At the ML-r²SCAN level, TaTi2Mn2W7 intermetallic (P63/mmc, No. 194) (remark: probably metallic, and in good metals electrons carry most of the heat) shows an amorphous limit of the lattice thermal conductivity of 0.92 W/m·K. According to ML-r²SCAN, Hf2TaNbV2Sb2 (Pmm2, No. 25) has a lowest plasma frequency ω_p of 1.88 eV. According to ML-r²SCAN and r²SCAN+rVV10, ZnIn2Br2Cl6 (P-31c, No. 163) has a birefringence magnitude of 0.116. According to ML-HSEsol, of the electrons alone, at long wavelengths, BeAl3P3Te (Pmn21) has a birefringence magnitude of 0.039.